At the ML-DFT (r2SCAN) level, the (100) surface of Co4Pd5 in I4/mmm shows a surface energy γ of 1.84 J/m^2.
At the ML-DFT (r2SCAN) level, the (010) surface of Al2 Be1 N4 Si1 in Pna2₁ shows a surface energy γ of 2.24 J/m^2.